## Pd₁₂AlYSr₃ [P-42₁m, #113]
ML-r²SCAN results
plasma frequency ωp: 3.00 eV

## K₂Ga₂O₇ [Fd-3m, #227]
ML-r²SCAN+U results
K0: 96 GPa

## YBGa2Al4 [P4/mmm], (001) surface
ML-r²SCAN results
WF: 3.91 eV

## Mg5As2V [I4/mcm], (111) surface
ML-r²SCAN results
WF: 3.48 eV

## Zr2Rh on ZnTe(001)
ML-r²SCAN with HSE06 band edges results
remark: this method failed a lab check
n-type Schottky barrier height: 1.14 eV

## TiAs₂O₆F₂ [Pca2₁, #29]
ML-r²SCAN+rVV10 results
mh: 4.8 m_e

## Cd(0001) on ZrO2(001) (tetragonal zirconia structure)
ML-r²SCAN+rVV10 results
remark: this method failed a lab check
work of separation (WoS): 0.47 J m-2

## AlAu₃Cu [P2₁/c, #14]
ML-r²SCAN results
plasma frequency ωp: 6.09 eV